Estimates for ideal, clean interfaces

When NiAs(10-10) (P6$_3$/mmc) grown on SrS$_2$(001) (I4/mcm) is calculated with ML-estimated r²SCAN+rVV10 (remark: this method failed a lab check: work of separation), the W$_{sep}$ is 1.07 J m-2.

When P4/mmm FePd(101) on C2/m Gd3BiO3(100) is calculated with ML-estimated r²SCAN+rVV10 (remark: this method failed a lab check: work of separation), the W$_{sep}$ is 2.11 J m-2.

We ran ML-estimated r²SCAN+rVV10 on LuIr$_2$(110) (Fd-3m) grown on TiSe$_2$(0001) (P-3m1) and found that its W$_{sep}$ is 1.73 J m-2.

When Bi$_2$Se$_3$(0001) (R-3m) grown on CaZn$_2$As$_2$(0001) (P-3m1) is calculated with ML-estimated r²SCAN+rVV10, the W$_{sep}$ is 0.53 J m-2.